ML estimates for real and hypothetical materials (not calculations):

Compound; Space group; Method; Enthalpy of formation [eV atom⁻¹]
triclinic Ge₁₄H₈O₄S₆; P1̄, no. 2; ML-r²SCAN+rVV10; -0.41